Estimated by a model fitted to DFT

[ML-predicted DFT (r2SCAN)] rutile GeO2, interstitial strontium (Sr_i) diffusion, q=+2: migration barrier = 0.82 eV
[ML-hybrid DFT (HSE06)] bixbyite O3Sc2, interstitial iron (Fe_i) diffusion, q=+2: migration barrier = 1.34 eV
[ML-estimated DFT (r2SCAN)] ordered zinc-blende GeSi, interstitial niobium (Nb_i) diffusion, q=0: migration barrier = 2.05 eV
[surrogate DFT (r2SCAN)] zinc-blende SZn, interstitial germanium (Ge_i) diffusion, q=+2: migration barrier = 0.85 eV
[ML-hybrid DFT (HSE06)] β-Ga2O3, interstitial yttrium (Y_i) diffusion, q=+3: migration barrier = 1.03 eV
[ML-estimated DFT (r2SCAN)] HfSiO4 (I41/amd), Ar migration by the interstitial mechanism, zircon-type, charge 0: migration barrier = 0.15 eV
[ML-estimated DFT (r2SCAN)] zinc-blende AsB, interstitial calcium (Ca_i) diffusion, q=+2: migration barrier = 1.93 eV
[ML-estimated DFT (r2SCAN)] corundum Al2O3, interstitial cadmium (Cd_i) diffusion, q=+2: migration barrier = 2.2 eV
[estimated hybrid DFT (HSE06)] InP (F-43m), K migration by the interstitial mechanism, zinc-blende, charge +1: migration barrier = 1.17 eV
[ML-estimated DFT (r2SCAN)] ordered zinc-blende As2GaIn, interstitial hafnium (Hf_i) diffusion, q=+2: migration barrier = 1.29 eV
[estimated DFT (r2SCAN)] cuprite Cu2O, interstitial chromium (Cr_i) diffusion, q=0: migration barrier = 0.8 eV
[ML-estimated DFT (r2SCAN)] bixbyite In2O3, diffusion of the N_O-V_O complex, q=+3: migration barrier = 1.51 eV